According to ML-r²SCAN+rVV10, amorphous S$_{52}$As$_{23}$Te$_{18}$Si$_7$ (remark: a learned potential made the glass) has a formation energy of -0.13 eV per atom.

According to ML-r²SCAN+rVV10, amorphous SiO$_2$–ZrO$_2$–MgO (57 mol% SiO$_2$, 25 mol% ZrO$_2$, 18 mol% MgO) (remark: a learned potential made the glass) has a formation energy of -3.13 eV per atom.